Crystal  Space group  Theory  Smallest principal Drude plasma energy ħω_p [eV]
Sc6Cr5InCoRh11  Fmm2  ML-DFT (r2SCAN)  2.08
MAX-phase V2GaN  -  ML-DFT (r2SCAN)  2.11
Ca3MgIr2  C2/m  ML-DFT (r2SCAN)  1.87
Mg4Zn6Ge5Rh10  C2/m  ML-DFT (r2SCAN)  2.53
Zr4GeAlC2  P-6m2  ML-DFT (r2SCAN)  2.64
BaCuGaSn2  I-4m2  ML-DFT (r2SCAN)  2.46
ZrThGe  P-62m  ML-DFT (r2SCAN)  2.09
InMo6Se8  R-3  ML-DFT (r2SCAN)  1.24
Zr8PdSn2  C2/m  ML-DFT (r2SCAN)  1.99
Ca4AgAl  P4/mmm  ML-DFT (r2SCAN)  3.76
La3Ag4Co7  C2/m  ML-DFT (r2SCAN)  1.95
Ac8Ca3AsTe4  R-3m  ML-DFT (r2SCAN)  1.61